Values estimated by a neural network for possibly hypothetical materials (not first-principles results).

ML-r2SCAN+rVV10 gives PdB6As2H18Cl2 (C2/m, #12) a mean electron mass of 3.4 electron masses.

ML-DFT (r2SCAN) gives Ag2CdSnSe2S2 (C2, #5) a mean electron mass of 0.103 electron masses.

ML-DFT (r2SCAN) predicts that NaSr4CaMoRhO12 (C2/c, #15) has a mean electron mass of 5.3 electron masses.

ML-r2SCAN+rVV10 predicts that ZnGa2SeS3 (P1) has a mean electron mass of 0.235 electron masses.

ML-r2SCAN+rVV10 predicts that Hg2PCl2 (C2/m, #12) has a mean electron mass of 0.37 electron masses.

ML-r2SCAN+rVV10 gives Na2CdPH (P2_1/m, #11) a mean electron mass of 0.30 electron masses.

ML-r2SCAN+rVV10 predicts that CH6F6N3As (R-3m) has a mean electron mass of 0.99 electron masses.

ML-r2SCAN+rVV10 gives Ti2PS10 (Cm) a mean electron mass of 2.65 electron masses.

ML-r2SCAN+rVV10 gives SiIn2F4 (I4/mmm) a mean electron mass of 0.42 electron masses.

ML-r2SCAN+rVV10 gives Sr6Nd2Ge2Ru3O22 (P1) a mean electron mass of 10.0 electron masses.

ML-r2SCAN+rVV10 predicts that lithium calcium selenide (Li2CaSe2) (P-3m1, #164) has a mean electron mass of 0.53 electron masses.

ML-r2SCAN+rVV10 gives GeBi3Sb5Se10 (P2_1/m, #11) a mean electron mass of 0.233 electron masses.